Predictions of a model fitted to DFT for known or invented materials

Formula; Functional; Remark; Result
glassy La₂O₃-Al₂O₃-SiO₂-Y₂O₃ (molar ratio 53.2:22.5:19.8:4.5); ML-DFT-HSE06; a learned potential made the glass; estimated band gap including tail states 5.19 eV
amorphous Sb69Al27Y4 oxynitride with 33% N; ML-DFT-r2SCAN; a learned potential made the glass; estimated band gap including tail states 2.11 eV
glassy SiO₂-MgO (molar ratio 86:14); ML-DFT-HSE06; a learned potential made the glass; estimated band gap including tail states 5.79 eV
glassy Se₆₂Sb₂₃Ge₁₅; ML-r2SCAN+D3; a learned potential made the glass; estimated electronic gap not counting tail states 1.69 eV
amorphous As88Ta12 oxide; ML-DFT-HSE06; a learned potential made the glass; estimated band gap including tail states 4.39 eV
glassy SiO₂-Sc₂O₃ (molar ratio 99:1); ML-DFT-HSE06; a learned potential made the glass; estimated band gap including tail states 6.26 eV
glassy S₅₄As₂₉Se₁₇; ML-r2SCAN+D3; a learned potential made the glass; estimated electronic gap not counting tail states 1.96 eV
amorphous Mg46Al44Si10 oxide; ML-DFT-HSE06; a learned potential made the glass; estimated band gap including tail states 4.88 eV
glassy SiO₂-Al₂O₃ (molar ratio 85.1:14.9); ML-DFT-r2SCAN; a learned potential made the glass; estimated band gap including tail states 4.89 eV
amorphous Sb47Ta39Al14 oxynitride with 8% N; ML-DFT-HSE06; a learned potential made the glass; estimated band gap including tail states 3.70 eV
glassy Te₆₃Se₁₉Ge₉Sb₉; ML-r2SCAN+D3; a learned potential made the glass; estimated electronic gap not counting tail states 1.01 eV
glassy Se₆₇Si₂₀Sb₁₃; ML-r2SCAN+D3; a learned potential made the glass; estimated electronic gap not counting tail states 1.97 eV